Machine-learning estimates, not calculations

Q: What does estimated r2SCAN+rVV10 give for Y2Ge2O7(001) on top of PtS(101)?
A: The separation work is 1.18 J/m2.

Q: What does estimated r2SCAN+rVV10 give for Sr(001) on a Mg-terminated cubic perovskite-structured KMgF3(001) substrate (remark: this method failed a lab check: a work of adhesion's change between two substrates)?
A: The ideal work of separation (W_sep) is 0.35 J/m2.

Task: estimate the estimated r2SCAN+rVV10 result for Pm-3n V3Si(110) on P63/mmc Ta2AlC(0001).
Answer: separation work 4.9 J/m2

Task: estimate the estimated r2SCAN+rVV10 result for Bi2GeTe4(0001) on top of GaP(110).
Answer: separation work 0.28 J/m2

Q: What does estimated r2SCAN+rVV10 give for SrGa4(101) on top of HfB2(10-11)?
A: The separation work is 2.31 J/m2.

Task: estimate the estimated r2SCAN+rVV10 result for Immm LiC(101) on P42/mnm SnO2(100).
Answer: separation work 0.87 J/m2

Task: estimate the estimated r2SCAN+rVV10 result for Pna21 MgGeN2(010) on P-43m Cu3TaS4(110).
Answer: separation work 0.85 J/m2

Q: What does estimated r2SCAN+rVV10 give for Nb2B3(010) on top of RbCaF3(110) (remark: this method failed a lab check: work of separation)?
A: The separation work is 0.83 J/m2.

Task: estimate the estimated r2SCAN+rVV10 result for CdP2(010) on top of Bi12GeO20(100).
Answer: separation work 0.81 J/m2

Task: estimate the estimated r2SCAN+rVV10 result for Im-3m W(110) on Fm-3m HfB12(100).
Answer: separation work 5.29 J/m2

Task: estimate the estimated r2SCAN+rVV10 result for Fd-3m ZnGa2O4(100) on P-3m1 CaMg2N2(0001).
Answer: separation work 1.69 J/m2

Task: estimate the estimated r2SCAN+rVV10 result for MgAu(110) on top of TaP(101).
Answer: separation work 2.07 J/m2